Estimates, from a fitted model

Columns: ML-estimated band-gap energy [eV]; ML-estimated bulk modulus [gigapascals]
Sc2OSeO3 is 4.03, 109
EuFe2BiO6 (Pnma) is 1.86, 143
FeTe₀.₂P₂.₈H₂O₁₀ is 2.69, 52
Ag₅Ca₂N₀.₂O₅.₈ is 1.84, 89
S2 Se1 Y2 is 2.87, 65
Al1 B4 N5 is 6.01, 270
EuCd2S0.2Sb1.8 (P-3m1) is 0.57, 42.3
Tl₀.₅Sn₀.₈Ge₀.₂Pb₁.₇₅S₄ is 1.56, 29.4